Rough figures, taken from calculations and perturbed at random

1. Ir [Fm-3m], Zn substituting Ir and migrating via a Ir vacancy, fcc: approximate r2SCAN energy barrier for diffusion (excluding formation) (in all three dimensions) 2.33 eV
2. zinc-blende GaAs, mobile interstitial Sb carrying total charge +1: approximate r2SCAN migration enthalpy (in all three dimensions) 1.16 eV
3. SnO2 [P42/mnm], Ge migration by the vacancy mechanism, rutile, on Sn's site, paired with a vacancy of Sn, charge -4: approximate HSE06 (remark: r2SCAN's barrier changed by -0.31 eV from the smaller supercell to the larger, so it may not be converged in the cell's size) hopping barrier for long-range diffusion (in all three dimensions) 2.33 eV
4. GaP [F-43m], +1 state of H on interstitial sites, zinc-blende: approximate r2SCAN migration barrier (in all three dimensions) 0.25 eV
5. LiTaO3 [R3c], interstitial P diffusion, rhombohedral, charge +5: approximate HSE06 (remark: In r2SCAN a form with the displaced host atom further from the guest, or the host further rearranged, lies up to 1.1 eV below the lowest compact form; The lowest form's or the saddle's largest moves, in the smaller cell and then in HSE06, add up to over 0.8 Å, so HSE06's value is less sure) migration enthalpy (in all three dimensions) 2.04 eV
6. zinc-blende BAs, interstitial O atoms in the 0 charge state: approximate HSE06 rate-limiting migration barrier (in all three dimensions) 2.53 eV
7. La2O3, H interstitial with charge -1, hexagonal: approximate r2SCAN rate-limiting migration barrier (within the (0 0 1) plane) 1.4 eV
8. C [Fd-3m], Hf migration by the interstitial mechanism, diamond-cubic, charge 0: approximate HSE06 migration energy (in all three dimensions) 3 eV
9. Sc2O3 [Ia-3], P interstitial [-1], bixbyite: approximate r2SCAN migration barrier (in all three dimensions) 1.24 eV
10. WSe2, 0 state of interstitial Pt, bulk 2H: approximate r2SCAN rate-limiting migration barrier (within the (0 0 1) plane) 1.47 eV
11. MgO [Fm-3m], C migration by the interstitial mechanism, rock-salt, charge +4: approximate HSE06 migration barrier (in all three dimensions) 2.67 eV
12. Si3N4 [P63/m], Zn migration by the interstitial mechanism, β-phase, charge +2: approximate r2SCAN (remark: The lowest form's or the saddle's largest moves, in the smaller cell and then in HSE06, add up to over 0.8 Å, so HSE06's value is less sure) activation energy for migration (along [0 0 1]) 0.29 eV